Learned estimates of DFT results (not simulated directly).

ML-r²SCAN gives CsNiO<sub>2</sub> [Cmce] (calculated at 300 K) an isotopically pure lattice thermal conductivity of 2.8 W/(m K).

ML-r²SCAN predicts that MgWO4 [P-1] has a mean lattice thermal conductivity with one isotope of each element at 300 K by the Boltzmann equation in r2SCAN of 2.7 W/(m K).